Surrogate-model predictions

| Crystal | System | Functional | Binding energy (positive if they attract) (Fermi level at the conduction band's bottom) [eV] |
|---|---|---|---|
| sphalerite-type CdTe | Be substituting for Cd beside substitutional Ag on the Cd sublattice | ML-estimated HSE06 | 0.05 |